These calculated values have been blurred a little, so none is exact.

With exchange and correlation described by approximate HSE06 hybrid DFT, the pair binding energy (neutral defects, energy cost of separating the pair) for Ga on As's site next to a vacancy of As in zinc-blende GaAs (F-43m) (remark: Ga_As–v_As can rearrange into a lower defect; v_As can rearrange into a lower defect) is about 1.22 eV.
Within the approximate HSE06 hybrid DFT approximation, the pair binding energy (neutral defects, energy cost of separating the pair) for the Be_Ga–V_Ga center in beta-Ga2O3 (C2/m) (remark: Be_Ga–v_Ga(0) can rearrange into a lower defect; Be_Ga–v_Ga can rearrange into a lower defect; v_Ga can rearrange into a lower defect) takes the value 0.80 eV.
Checked the approximate HSE06 hybrid DFT pair binding energy (neutral defects, energy cost of separating the pair) for the In_Ga–N_i center in wurtzite GaN and got about -0.68 eV.
The approximate HSE06 hybrid DFT data give the pair binding energy (neutral defects, energy cost of separating the pair) for the Pt_Si–F_i center in diamond cubic Si (Fd-3m) as about 1.02 eV.
In this work, the pair binding energy (neutral defects, energy cost of separating the pair) for N on O's site next to interstitial H in hexagonal La2O3 (P-3m1) at the approximate HSE06 hybrid DFT level is about 4.0 eV.
Density functional theory with approximate HSE06 hybrid DFT puts the pair binding energy (neutral defects, energy cost of separating the pair) for the Mg_Si–Cu_i center in alpha-quartz SiO2 (remark: Mg_Si–Cu_i(0) can rearrange into a lower defect; Mg_Si–Cu_i can rearrange into a lower defect; the host may rearrange around Mg_Si(0)) at 8.53 eV.
The table lists the approximate HSE06 hybrid DFT pair binding energy (neutral defects, energy cost of separating the pair) for the Ag_Cd–V_Te center in zinc-blende CdTe as about 1.83 eV.
Approximate HSE06 hybrid DFT | the Si_Hf–Sr_Hf center in ZrHfO4 (Pc, ordered arrangement of the alloy atoms) (remark: the host may rearrange around Si_Hf–Sr_Hf(0)) | pair binding energy (neutral defects, energy cost of separating the pair) | about 1.52 eV
For the pair binding energy (neutral defects, energy cost of separating the pair) for the As_Si–Sn_Ge center in zinc-blende SiGe (F-43m, ordered arrangement of the alloy atoms) (remark: As_Si–Sn_Ge(+1) can rearrange into a lower defect; Sn_Ge(0) can rearrange into a lower defect), the approximate HSE06 hybrid DFT value is -0.39 eV.
Result for the Ga_Mg–Sc_Mg center in rock-salt MgO, approximate HSE06 hybrid DFT level, pair binding energy (neutral defects, energy cost of separating the pair): 1.4 eV.
When the F_i–F_i center in diamond cubic Si (Fd-3m) is treated with approximate HSE06 hybrid DFT, the pair binding energy (neutral defects, energy cost of separating the pair) is 1.4 eV.
The pair binding energy (neutral defects, energy cost of separating the pair) that approximate HSE06 hybrid DFT assigns to the Sn_Si–Cl_i center in c-Si is about -0.72 eV.
In approximate HSE06 hybrid DFT, the pair binding energy (neutral defects, energy cost of separating the pair) associated with the C_O–Ga_i center in monoclinic Ga2O3 is 2.96 eV.
